{"formula": "tetragonal ordered Mg0.4Zn0.6Se", "sg": "I-4m2, No. 119", "case": "Se on the Zn site (Se_Zn), at the chemical potential limit most favorable to the defect", "xc": "ML-r2SCAN+rVV10 with HSE06 band edges", "remark": "further charges may be stable", "formation energy with Fermi level in mid gap [eV]": 1.72}
{"formula": "monoclinic CaMo2O7", "sg": "P2_1, No. 4", "case": "Tm at the Ca position (Tm_Ca)", "xc": "an ML model of the study of a defect (r2SCAN, against HSE06's band edges)", "remark": "further charges may be stable", "defect's formation energy in mid-gap, under the growth that favours it [eV]": -0.19}
{"formula": "Cu3GaAl2Se6", "sg": "C2", "case": "Cu on Ga's site, in the growth that favours it most", "xc": "ML-r2SCAN with HSE06 band edges", "remark": "further charges may be stable", "formation energy with Fermi level in mid gap [eV]": 0.06}
{"formula": "rhombohedral Bi2SeTe2", "sg": "R-3m, No. 166", "case": "interstitial H (H_i), at the chemical potential limit most favorable to the defect", "xc": "ML-r2SCAN+rVV10 with HSE06 band edges", "remark": "further charges may be stable", "formation energy with Fermi level in mid gap [eV]": 1.51}
{"formula": "orthorhombic SSc2Te2", "sg": "Pbcn, No. 60", "case": "S on the Sc site (S_Sc), at the chemical potential limit most favorable to the defect", "xc": "ML-r2SCAN+rVV10 with HSE06 band edges", "remark": "further charges may be stable", "formation energy with Fermi level in mid gap [eV]": 2.32}
{"formula": "cubic ordered Cd0.75Zn0.25S", "sg": "P-43m, No. 215", "case": "Sm at the Cd position (Sm_Cd), at the chemical potential limit most favorable to the defect", "xc": "ML-r2SCAN with HSE06 band edges", "remark": "further charges may be stable", "formation energy with Fermi level in mid gap [eV]": 0.61}
{"formula": "cubic Cl6PtRb2", "sg": "Fm-3m, No. 225", "case": "S at the Cl position (S_Cl), at the chemical potential limit most favorable to the defect", "xc": "ML-r2SCAN+rVV10 with HSE06 band edges", "remark": "further charges may be stable", "formation energy with Fermi level in mid gap [eV]": 1.96}
{"formula": "tetragonal GaN4PZn2", "sg": "I-4, No. 82", "case": "Sn at the P position (Sn_P)", "xc": "an ML model of the study of a defect (r2SCAN, against HSE06's band edges)", "remark": "further charges may be stable", "defect's formation energy in mid-gap, under the growth that favours it [eV]": 3.68}
{"formula": "orthorhombic SSb", "sg": "Pnnm, No. 58", "case": "Te at the Sb position (Te_Sb)", "xc": "an ML model of the study of a defect (r2SCAN, against HSE06's band edges)", "remark": "further charges may be stable", "defect's formation energy in mid-gap, under the growth that favours it [eV]": 0.54}
{"formula": "orthorhombic ordered GaAs0.25P0.75", "sg": "Amm2, No. 38", "case": "N at the P position (N_P), at the chemical potential limit most favorable to the defect", "xc": "ML-r2SCAN+rVV10 with HSE06 band edges", "remark": "further charges may be stable", "formation energy with Fermi level in mid gap [eV]": 1.40}
{"formula": "tetragonal CeCu4MgO7Sr2", "sg": "P-42c, No. 112", "case": "Cu monovacancy (V_Cu), at the chemical potential limit most favorable to the defect", "xc": "ML-r2SCAN with HSE06 band edges", "remark": "further charges may be stable", "formation energy with Fermi level in mid gap [eV]": 0.61}
{"formula": "SrCuScSe2S", "sg": "Cmcm", "case": "Zn on Sc's site, in the growth that favours it most", "xc": "ML-r2SCAN with HSE06 band edges", "remark": "further charges may be stable", "formation energy with Fermi level in mid gap [eV]": 0.58}
{"formula": "Ga35HgAs21Se22", "sg": "Cc", "case": "interstitial H, in the growth that favours it most", "xc": "ML-r2SCAN with HSE06 band edges", "remark": "further charges may be stable", "formation energy with Fermi level in mid gap [eV]": 1.16}
{"formula": "rhombohedral KS2Y", "sg": "R-3m, No. 166", "case": "Y monovacancy (V_Y), at the chemical potential limit most favorable to the defect", "xc": "ML-r2SCAN+rVV10 with HSE06 band edges", "remark": "further charges may be stable", "formation energy with Fermi level in mid gap [eV]": 2.85}
{"formula": "tetragonal GaLiMg2S4", "sg": "I-42m, No. 121", "case": "Mg on the Ga site (Mg_Ga), at the chemical potential limit most favorable to the defect", "xc": "ML-r2SCAN with HSE06 band edges", "remark": "further charges may be stable", "formation energy with Fermi level in mid gap [eV]": 0.35}
{"formula": "HgSe", "sg": "P3221", "case": "Cs on Hg's site", "xc": "an ML model of the study of a defect (r2SCAN+rVV10, against HSE06's band edges, with one trapped carrier's self-interaction removed)", "remark": "further charges may be stable", "defect's formation energy in mid-gap, under the growth that favours it [eV]": 1.65}
{"formula": "monoclinic Ba2O3Zn", "sg": "C2/c, No. 15", "case": "interstitial Ir (Ir_i), at the chemical potential limit most favorable to the defect", "xc": "ML-r2SCAN with HSE06 band edges", "remark": "further charges may be stable", "formation energy with Fermi level in mid gap [eV]": 4.22}
{"formula": "Sb4TeSeS4", "sg": "P1", "case": "Mg on Sb's site", "xc": "an ML model of the study of a defect (r2SCAN+rVV10, against HSE06's band edges)", "remark": "further charges may be stable", "defect's formation energy in mid-gap, under the growth that favours it [eV]": 0.80}
{"formula": "HfO2", "sg": "P42/nmc", "case": "Zr on Hf's site, in the growth that favours it most", "xc": "ML-r2SCAN with HSE06 band edges", "remark": "further charges may be stable", "formation energy with Fermi level in mid gap [eV]": 0.32}
{"formula": "trigonal Ga24N23Sb", "sg": "P31m, No. 157", "case": "interstitial H (H_i)", "xc": "an ML model of the study of a defect (r2SCAN+rVV10, against HSE06's band edges)", "remark": "further charges may be stable", "defect's formation energy in mid-gap, under the growth that favours it [eV]": 1.56}
{"formula": "orthorhombic As3Ga5O3", "sg": "Pmm2, No. 25", "case": "O on the As site (O_As), at the chemical potential limit most favorable to the defect", "xc": "ML-r2SCAN with HSE06 band edges", "remark": "further charges may be stable", "formation energy with Fermi level in mid gap [eV]": 1.37}
{"formula": "Ba7RaSb14N2", "sg": "Pmn21", "case": "Cr on Sb's site, in the growth that favours it most", "xc": "ML-r2SCAN+rVV10 with HSE06 band edges", "remark": "further charges may be stable", "formation energy with Fermi level in mid gap [eV]": 2.71}
{"formula": "orthorhombic FeSe2", "sg": "Pnnm, No. 58", "case": "H at the Se position (H_Se), at the chemical potential limit most favorable to the defect", "xc": "ML-r2SCAN with HSE06 band edges", "remark": "further charges may be stable", "formation energy with Fermi level in mid gap [eV]": 2.52}
{"formula": "hexagonal ordered Ba0.5Ca0.5P", "sg": "P-62m, No. 189", "case": "Si at the P position (Si_P), at the chemical potential limit most favorable to the defect", "xc": "ML-r2SCAN+rVV10 with HSE06 band edges", "remark": "further charges may be stable", "formation energy with Fermi level in mid gap [eV]": 2.34}